Estimates for ideal, clean interfaces

P$\bar{6}$m2 MoC(10$\bar{1}$0) grown on P4$_{2}$/mnm Ti$_{2}$N(110) / surrogate r2SCAN+rVV10 / work per unit area to separate the interface into two free surfaces: 5.2 J m⁻²
Pbam Ru$_{5}$Si$_{3}$(010) grown on Ibam Ti$_{6}$Ge$_{5}$(010) / surrogate r2SCAN+rVV10 / work per unit area to separate the interface into two free surfaces: 4.3 J m⁻²
Pm-3m YPd3(100) on Fm-3m Cu(111) / surrogate r2SCAN+rVV10 / work per unit area to separate the interface into two free surfaces: 3.2 J m⁻²
Cmcm Pd3Te2(010) on Pm-3m Ba3SnO(100) / surrogate r2SCAN+rVV10 / work per unit area to separate the interface into two free surfaces: 1.9 J m⁻²
I4/mcm W$_{5}$Si$_{3}$(101) grown on P6/mmm YSi$_{2}$(10$\bar{1}$1) / surrogate r2SCAN+rVV10 / work per unit area to separate the interface into two free surfaces: 2.9 J m⁻²
P6$_{3}$/mmc Ti$_{3}$AlC$_{2}$(0001) grown on P6$_{3}$/mmc Zr(10$\bar{1}$1) / surrogate r2SCAN+rVV10 / work per unit area to separate the interface into two free surfaces: 3.6 J m⁻²
P4/mmm PdHg(101) on P4/mbm RbAlF4(100) / surrogate r2SCAN+rVV10 (remark: this method failed a lab check: work of separation) / work per unit area to separate the interface into two free surfaces: 0.4 J m⁻²
P4/mmm PdHg(101) grown on C2/c Nb$_{2}$O$_{5}$(100) / surrogate r2SCAN+rVV10 (remark: this method failed a lab check: work of separation) / work per unit area to separate the interface into two free surfaces: 0.8 J m⁻²
Cd(0001) on Ti-ended CaTiO3(010) (orthorhombic perovskite structure) / surrogate r2SCAN+rVV10 (remark: this method failed a lab check: a work of adhesion's change between two substrates) / reversible work per unit area to separate the interface into two free surfaces: 0.6 J m⁻²
I4/mmm Sr4As2O(001) on P213 RuSi(100) / surrogate r2SCAN+rVV10 / work per unit area to separate the interface into two free surfaces: 2 J m⁻²
R-3m Al4C3(0001) on P42/mnm GeO2(101) / surrogate r2SCAN+rVV10 / work per unit area to separate the interface into two free surfaces: 1.1 J m⁻²
Pnma MoO$_{3}$(100) grown on Fm$\bar{3}$m CdF$_{2}$(111) / surrogate r2SCAN+rVV10 / work per unit area to separate the interface into two free surfaces: 0.2 J m⁻²
I4/mcm Hf2Si(101) on I-42m Ag2BaGeS4(100) / surrogate r2SCAN+rVV10 (remark: this method failed a lab check: work of separation) / work per unit area to separate the interface into two free surfaces: 2.4 J m⁻²
interface between Mg(0001) and rutile-type GeO$_{2}$(101) / surrogate r2SCAN+rVV10 (remark: this method failed a lab check: a work of adhesion's change between two substrates) / reversible work per unit area to separate the interface into two free surfaces: 3.2 J m⁻²
I4/mcm Mo$_{5}$Ge$_{3}$(110) grown on Pm$\bar{3}$m TmAu(110) / surrogate r2SCAN+rVV10 / work per unit area to separate the interface into two free surfaces: 2.9 J m⁻²
Fd$\bar{3}$m SrPd$_{2}$(100) grown on Fd$\bar{3}$m La$_{2}$Sn$_{2}$O$_{7}$(100) / surrogate r2SCAN+rVV10 (remark: this method failed a lab check: work of separation) / work per unit area to separate the interface into two free surfaces: 3.6 J m⁻²